{"formula": "LaMgPt2Zn2", "sg": "P-3m1", "xc": "ML-r²SCAN", "plasma energy [eV]": 4.97}
{"formula": "NRe2Rh", "sg": "No. 160", "xc": "ML-r²SCAN", "plasma energy [eV]": 5.47}
{"formula": "MnCuBe6", "sg": "Fd-3m", "xc": "ML-r²SCAN", "plasma energy [eV]": 3.62}
{"formula": "BCFe2Zr", "sg": "No. 63", "xc": "ML-r²SCAN", "plasma energy [eV]": 2.58}
{"formula": "Ca4Cu4Ga3Ge3Mg2", "sg": "No. 6", "xc": "ML-r²SCAN", "plasma energy [eV]": 3.60}
{"formula": "GdTh5", "sg": "Cmmm", "xc": "ML-r²SCAN", "intraband plasma energy at the r2SCAN level [eV]": 4.10}
{"formula": "Pd3Pb2Te", "sg": "Cmcm", "xc": "ML-r²SCAN", "plasma energy [eV]": 4.18}
{"formula": "Sr3PdIr8", "sg": "P2/m", "xc": "ML-r²SCAN", "plasma energy [eV]": 3.30}